Estimates, from a fitted model

For each compound: ML-estimated heat conductivity [W/(m K)]; ML-estimated bulk modulus K [gigapascals]; ML-estimated volume per atom [Å³]; ML-estimated Debye temperature [kelvins]; ML-estimated melting temperature T_m [K]
Dy2Yb2Lu2Si6O21, 4.25 153 12.65 477 2199
RbNa2I3, 0.93 13.8 39.0 137 828
LaInCoS4, 1.22 67 21.5 284 1440
Rb3AsSe4, 0.72 15.4 34.8 136 844
Ge2SO6 [P4_2/mnm], 5.6 39.1 12.92 362 817
BiFeGe2O7, 2.46 84 13.19 367 1317
Na2K4SO6, 1.12 37.7 16.30 343 1000
Na3Sm3GePbS8, 0.80 45.2 23.4 252 1341